Wherever a method is named below, the value is a machine-learned estimate of what it would give, not a calculation or measurement. Some random noise has been added.

The segregation energy obtained with estimated r2SCAN for a single carbon interstitial at the interface of YGe (CrB type) on Si(001) (remark: an idealized interface) is -2.49 eV.
For chromium at the titanium position paired with a hydrogen interstitial (Cr_Ti–H_i) in rutile TiO2 (P42/mnm, no. 136), estimated HSE06 gives the binding energy for neutral defects (> 0 is attractive) as 2.6 eV.
Estimated binding energy of the complex (positive means attraction) for neutral defects for La on Zn's site next to interstitial F in zinc-blende ZnSe (F-43m) (estimated HSE06): 3.5 eV.
For the binding energy (positive if they attract) (between neutral defects) of a pair made of an interstitial lithium atom and ruthenium replacing gallium in CuAu-type GaInAs<sub>2</sub> (chemically ordered alloy), estimated HSE06 yields about 0.00 eV.
Using estimated HSE06, we find that the E_bind (> 0 is attractive) for neutral defects for a vacancy of Al next to Mg on La's site in rhombohedral LaAlO3 (R-3c) is about -0.39 eV.
In the case of interstitial W next to interstitial W in rutile TiO2 (P42/mnm), the binding energy of the complex for neutral pair from neutral constituents (positive if bound) from estimated HSE06 is about -0.3 eV.
Here the binding energy of the complex (neutral pair from neutral constituents, energy released on pairing) for interstitial Cu next to interstitial F in zinc-blende SiGe (F-43m, an ordered alloy) is given by estimated HSE06 as 1.1 eV.
Within the estimated r²SCAN+rVV10 approximation, the relaxed separation work for an interface holding fluorine at an areal density of 12.8 nm^-2 between Mo(110) and ZrC(110) (remark: this method has passed no lab check, and failed one on pairs that react) takes the value 2.32 J m-2.
Here the best-site segregation energy for a single titanium interstitial where Ti5Sn3 meets Si(111) (remark: an idealized interface) is given by estimated r2SCAN as about -2.49 eV.
Applied to Bi(0001)/W-ended W2B(001) with carbon at 0.43 monolayer coverage between film and substrate (remark: not checked against measurements), estimated r2SCAN gives the relaxed work of adhesion as 1.6 J m-2.
For reference, the estimated HSE06 binding energy (positive if they attract) (between neutral defects) for the phosphorus–tungsten complex (P_Si–Wᵢ) in Si is 0.64 eV.
Within the estimated HSE06 approximation, the neutral-pair binding energy (positive when the pair is more stable than its separate neutral parts) for the first-neighbour pair formed by an adsorbed iron atom and a single bromine atom replacing S in MoS2 monolayer takes the value 1.70 eV.
